Surrogate-model predictions

{"compound": "TiSi (001)/SnSe (100) (Pnma)", "method": "ML-predicted r2SCAN+rVV10", "remark": "this method failed a lab check: work of separation", "ideal work of separation (W_sep) [J/m2]": 1.11}
{"compound": "Pna21 BeSiN2(010) on Pnnm OsSb2(101)", "method": "ML-predicted r2SCAN+rVV10", "ideal work of separation (W_sep) [J/m2]": 1.9}
{"compound": "P-62m TaN(10-11) on I-42d CdGeAs2(100)", "method": "ML-predicted r2SCAN+rVV10", "remark": "this method failed a lab check: work of separation", "ideal work of separation (W_sep) [J/m2]": 1.59}
{"compound": "YMg (110)/V (110)", "method": "ML-predicted r2SCAN+rVV10", "ideal work of separation (W_sep) [J/m2]": 3.01}
{"compound": "YSe (100)/Pt2Si3 (10-10)", "method": "ML-predicted r2SCAN+rVV10", "ideal work of separation (W_sep) [J/m2]": 1.75}
{"compound": "HoMg (110)/PbTe (110)", "method": "ML-predicted r2SCAN+rVV10", "remark": "this method failed a lab check: work of separation", "ideal work of separation (W_sep) [J/m2]": 1.57}
{"compound": "P63/mmc CuS(0001) on P-3m1 CaMg2As2(0001)", "method": "ML-predicted r2SCAN+rVV10", "remark": "this method failed a lab check: work of separation", "ideal work of separation (W_sep) [J/m2]": 1.01}
{"compound": "Sr(001) on IrO2(110) (rutile structure)", "method": "ML-predicted r2SCAN+rVV10", "remark": "this method has passed no lab check, and failed one on pairs that react", "separation work [J/m2]": 3.31}